Machine-learning estimates, not calculations

{"formula": "θ-Al2O3", "sg": "C2/m", "case": "interstitial F next to interstitial Fe", "xc": "ML-DFT-HSE06", "remark": "shallow levels aren't counted", "(0/+1) CTL above the VBM [eV]": 2.79}
{"formula": "BN", "sg": "F-43m", "case": "Re on B's site next to interstitial Cu", "xc": "ML-predicted DFT-HSE06", "remark": "shallow levels aren't counted", "(0/+1) CTL above the VBM [eV]": 3.87}
{"formula": "monoclinic ZrO₂", "sg": "P2₁/c, No. 14", "case": "pair made of a Nb atom occupying a Zr lattice site and interstitial C", "xc": "ML-predicted DFT-HSE06", "remark": "shallow levels aren't counted", "(-2/-1) CTL above the VBM [eV]": 4.44}
{"formula": "quartz (SiO₂)", "sg": "P3₂21, No. 154", "case": "pair made of a B atom occupying a Si lattice site and a Lu atom occupying a Si lattice site", "xc": "estimated DFT-HSE06", "remark": "shallow levels aren't counted", "(-2/-1) CTL above the VBM [eV]": 3.86}
{"formula": "monoclinic HfO₂", "case": "pair made of a B atom occupying a Hf lattice site and a Li atom occupying a Hf lattice site", "xc": "ML-DFT-HSE06", "remark": "shallow levels aren't counted", "(+1/+2) CTL above the VBM [eV]": 0.58}
{"formula": "GaN", "case": "pair made of a Cl atom occupying a N lattice site and a Cl atom occupying a N lattice site", "xc": "ML-estimated DFT-HSE06", "remark": "shallow levels aren't counted", "(0/+2) CTL above the VBM [eV]": 3.09}
{"formula": "AlN", "case": "pair made of a C atom occupying a N lattice site and a Na atom occupying an Al lattice site", "xc": "estimated DFT-HSE06", "remark": "shallow levels aren't counted", "(-1/+2) CTL above the VBM [eV]": 1.65}
{"formula": "monoclinic ordered Hf₀.₅Zr₀.₅O₂", "sg": "Pc, No. 7", "case": "pair made of a Mg atom occupying a Hf lattice site and a Hf vacancy, an ordered alloy", "xc": "ML-DFT-HSE06", "remark": "shallow levels aren't counted", "(-3/-2) CTL above the VBM [eV]": 2.03}
{"formula": "Si", "case": "pair made of a substitutional Mg dopant and a substitutional Te dopant", "xc": "surrogate DFT-HSE06", "remark": "shallow levels aren't counted", "(0/+1) CTL above the VBM [eV]": 0.06}
{"formula": "diamond (C)", "case": "pair made of the vacancy and interstitial Ni", "xc": "surrogate DFT-HSE06", "remark": "shallow levels aren't counted", "(0/+1) CTL above the VBM [eV]": 0.69}
{"formula": "β-Si₃N₄", "sg": "P6₃/m, No. 176", "case": "pair made of a N vacancy and a N vacancy", "xc": "ML-predicted DFT-HSE06", "remark": "shallow levels aren't counted", "(-1/0) CTL above the VBM [eV]": 3.31}
{"formula": "4H-SiC", "sg": "P63mc", "case": "Ga on Si's site next to Pd on C's site", "xc": "surrogate DFT-HSE06", "remark": "shallow levels aren't counted", "(+2/+3) CTL above the VBM [eV]": 0.15}
{"formula": "bixbyite In₂O₃", "case": "pair made of a Se atom occupying an O lattice site and interstitial Cr", "xc": "ML-DFT-HSE06", "remark": "shallow levels aren't counted", "(+5/+7) CTL above the VBM [eV]": 0.06}
{"formula": "tetragonal ZrSiO₄", "sg": "I4₁/amd, No. 141", "case": "pair made of a Ti atom occupying a Si lattice site and Zr on the O site", "xc": "ML-estimated DFT-HSE06", "remark": "shallow levels aren't counted", "(+2/+3) CTL above the VBM [eV]": 3.09}
{"formula": "cubic Y2O3", "sg": "Ia-3", "case": "Ca on Y's site next to Sc on Y's site", "xc": "ML-estimated DFT-HSE06", "remark": "shallow levels aren't counted", "(0/+1) CTL above the VBM [eV]": 0.62}
{"formula": "tetragonal rutile SnO₂", "case": "pair made of a Sc atom occupying a Sn lattice site and an Y atom occupying a Sn lattice site", "xc": "ML-predicted DFT-HSE06", "remark": "shallow levels aren't counted", "(-1/0) CTL above the VBM [eV]": 1.09}